Machine-learning estimates, not calculations

Task: estimate the surrogate r²SCAN+rVV10 result for Os(0001) deposited on tugarinovite-type WO2(111) (remark: this method has passed no lab check, and failed one on pairs that react).
Answer: work of separation 3 J/m²

Task: estimate the surrogate r²SCAN+rVV10 result for a cubic Cu3Au(110)/rhombohedral Sr3P2O8(01-12) stack (remark: this method failed a lab check: work of separation).
Answer: work of separation 0.9 J/m²

Task: estimate the surrogate r²SCAN+rVV10 result for a hexagonal Cd(0001)/hexagonal Ru(0001) stack.
Answer: work of separation 2.7 J/m²

Task: estimate the surrogate r²SCAN+rVV10 result for a fcc Pt(111)/ε-ZnO2H2(010) stack (remark: this method failed a lab check: work of separation).
Answer: work of separation 1.5 J/m²

Q: What does surrogate r²SCAN+rVV10 give for a hexagonal BeO(11-20)/β-TeO3(10-11) stack?
A: The work of separation is 1.1 J/m².

Q: What does surrogate r²SCAN+rVV10 give for a rhombohedral RbIO3(11-20)/mullite-type Bi2Al4O9(010) stack?
A: The work of separation is 0.2 J/m².

Task: estimate the surrogate r²SCAN+rVV10 result for an orthorhombic PdGe(111)/α-Al(110) stack.
Answer: work of separation 2.5 J/m²

Task: estimate the surrogate r²SCAN+rVV10 result for Imm2 Cu2SnTe3(101) on P-3m1 TiTe2(0001).
Answer: work of separation 0.4 J/m²

Task: estimate the surrogate r²SCAN+rVV10 result for P21/c Pt5Se4(001) on P4/mcc NbTe4(110).
Answer: work of separation 0.6 J/m²

Q: What does surrogate r²SCAN+rVV10 give for P63/mmc Hf(10-10) on P42/ncm AuI(001) (remark: this method failed a lab check: work of separation)?
A: The work of separation is 1.6 J/m².

Q: What does surrogate r²SCAN+rVV10 give for a hexagonal Ti(10-11)/tetragonal CaHI(001) stack (remark: this method failed a lab check: work of separation)?
A: The work of separation is 0.6 J/m².

Q: What does surrogate r²SCAN+rVV10 give for Fm-3m ZrN(100) on Pnma BaSi2O5(100) (remark: this method failed a lab check: work of separation)?
A: The work of separation is 0.5 J/m².